ML estimates for known or invented materials (not calculations).

ML-DFT (r2SCAN) predicts that Y2Pt4Zn5 (Fmmm) has an interband ε2 (1.25 eV) of 29.0.

ML-r2SCAN+rVV10 gives tetragonal LaYAg2Bi4 (P4mm) an interband ε2 (1.25 eV) of 14.1.

ML-DFT (r2SCAN) gives hexagonal TiCu3B3Mo6S7 (P63/mmc) an interband ε2 (1.25 eV) of 14.0.

ML-DFT (r2SCAN) gives La2Th2TlGe6Pb (Pmm2) an interband ε2 (1.25 eV) of 30.2.

ML-DFT (r2SCAN) predicts that monoclinic Sr4La3CdIn5Ge2 (Cm) has an interband ε2 (1.25 eV) of 25.7.

ML-DFT (r2SCAN) predicts that monoclinic Ir4AgPt3 (Pm) has an interband ε2 (1.25 eV) of 58.0.

ML-DFT (r2SCAN) predicts that tetragonal NiRh4Al3 (I4/mmm) has an interband ε2 (1.25 eV) of 33.1.

ML-DFT (r2SCAN) gives triclinic Zr2Sc2NiB2IrN3 (P1) an interband ε2 (1.25 eV) of 21.0.

ML-DFT (r2SCAN) predicts that hexagonal Sc2RhAl3 (P63/mmc) has an interband ε2 (1.25 eV) of 33.3.

ML-DFT (r2SCAN) gives hexagonal Y2RuPd3 (P63/mmc) an interband ε2 (1.25 eV) of 36.4.

ML-DFT (r2SCAN) predicts that tetragonal Cu15Al (P4/mmm) has an interband ε2 (1.25 eV) of 3.80.

ML-DFT (r2SCAN) gives rhombohedral GdMn4Nb2Al12Au6 (R-3m) an interband ε2 (1.25 eV) of 27.8.

ML-r2SCAN+rVV10 predicts that Y4GeBi2P6Ru6Se4 (P3m1) has an interband ε2 (1.25 eV) of 12.2.

ML-DFT (r2SCAN) gives monoclinic La4Mg5Ir2Rh (Cm) an interband ε2 (1.25 eV) of 26.9.

ML-DFT (r2SCAN) gives Hf12Nb3Zn8Ag (I41/amd) an interband ε2 (1.25 eV) of 32.7.

ML-DFT (r2SCAN) gives hexagonal Ti3Ir2Sn3 (P-62m) an interband ε2 (1.25 eV) of 39.3.

ML-DFT (r2SCAN) predicts that tetragonal Rh2ZrAu3Ge4 (P-4m2) has an interband ε2 (1.25 eV) of 29.5.

ML-DFT (r2SCAN) predicts that rhombohedral Sr6Al13V3Fe4Ni15 (R-3m) has an interband ε2 (1.25 eV) of 28.5.

ML-DFT (r2SCAN) gives Pt7AgSb2 (I4/mmm) an interband ε2 (1.25 eV) of 34.3.

ML-DFT (r2SCAN) gives hexagonal YPd6Ge4Ni2 (P6/mmm) an interband ε2 (1.25 eV) of 27.7.

ML-DFT (r2SCAN) predicts that Th4CdGa3 (Imm2) has an interband ε2 (1.25 eV) of 35.7.

ML-DFT (r2SCAN) predicts that tetragonal TiZn2Si2Ag12Au16 (P4mm) has an interband ε2 (1.25 eV) of 35.4.

ML-DFT (r2SCAN) predicts that tetragonal Ba2CoAsN (P4/mmm) has an interband ε2 (1.25 eV) of 6.1.

ML-DFT (r2SCAN) gives Ta3V6CoIr2 (C2/c) an interband ε2 (1.25 eV) of 48.6.

ML-DFT (r2SCAN) gives hexagonal Sc2RhPt3 (P63/mmc) an interband ε2 (1.25 eV) of 36.5.

ML-DFT (r2SCAN) gives rhombohedral BaGaIn2 (R3m) an interband ε2 (1.25 eV) of 25.3.

ML-r2SCAN+rVV10 gives rhombohedral SrNi2P (R3m) an interband ε2 (1.25 eV) of 12.6.

ML-DFT (r2SCAN) gives Cu15Ni (P4/mmm) an interband ε2 (1.25 eV) of 10.3.

ML-DFT (r2SCAN) predicts that Mg3Pt2Sc4 (P-3m1) has an interband ε2 (1.25 eV) of 30.0.

ML-DFT (r2SCAN) predicts that monoclinic Se3Au4Al7 (C2/m) has an interband ε2 (1.25 eV) of 23.4.

ML-r2SCAN+rVV10 gives tetragonal CuSnOS (P4/nmm) an interband ε2 (1.25 eV) of 2.64.

ML-DFT (r2SCAN) predicts that Sr3Au2Al2 (C2/m) has an interband ε2 (1.25 eV) of 22.6.